| Crystal | Space group | Case | Functional | Remark | Result |
|---|---|---|---|---|---|
| Pa8Cr | I4/mmm | - | ML-DFT-r2SCAN | - | plasma frequency 5.33 eV |
| K5Re2Ag3O11 | I4/mmm | - | ML-r2SCAN and r2SCAN+rVV10 | - | total (electronic + ionic) dielectric constant 11.3 |
| Fe4CaBaO7 | Cc | - | ML-r2SCAN+U and HSE06 | - | clamped-ion dielectric permittivity ε(∞) 4.20 |
| Hg2MgSe3 | Imm2 | Pt atom occupying a Hg lattice site | ML-r2SCAN+rVV10 with HSE06 band edges | further charges may be stable | (0/-1) defect level above the top of the valence band 0.98 eV |
| Pm-3m RuAl(111) on R-3m NaHF2(01-12) | - | - | ML-r2SCAN+rVV10 | this method failed a lab check | work of interfacial separation 0.50 J/m^2 |
| ZrSi3S8 | P21/c | Si vacancy, in the growth that favours it most | ML-r2SCAN+rVV10 with HSE06 band edges | further charges may be stable | formation energy for EF in the middle of the band gap 2.08 eV |
| TiTe/Ge (111) Schottky junction | - | - | ML-DFT-r2SCAN | - | interface energy E_int 0.27 J/m^2 |
| AlInHgO4 | Imma | - | ML-DFT-r2SCAN | - | rigidity modulus 50 GPa |
| HfZrAl2Si2Ge2 | P-4m2 | (100) surface | ML-DFT-r2SCAN | - | surface energy γ 1.35 J/m^2 |
| Ta5Sb4/AlGaN2 (0001) Schottky junction | - | - | ML-r2SCAN with HSE06 band edges | this method failed a lab check | Ec − EF at the interface 1.24 eV |
| TaMnRuSi | F-43m | - | ML-DFT-r2SCAN | - | B0 276 GPa |
| GaAs/In0.0625Ga0.9375P0.625Sb0.375 interface grown on AlSb(110) | - | - | ML-HSE06 + spin-orbit coupling | this method failed a lab check | band offset VBM(first layer) − VBM(second layer) -0.08 eV |
| La9Si5N4O19 | P2/c | - | ML-DD-RSH-CAM | - | estimated bandgap energy 2.51 eV |
| Ge2AgRh3 | R-3m | (11-23) surface | ML-DFT-r2SCAN | - | workfunction 4.71 eV |
| amorphous As14Ge8Se78 | - | - | ML-r2SCAN+rVV10 | a learned potential made the glass | mass density (ρ) 4.26 g/cm3 |
| HfSiS/1L-PdSe2 junction | - | - | ML-r2SCAN+rVV10 with HSE06 band edges | this method failed a lab check | Ec − EF at the interface 1.02 eV |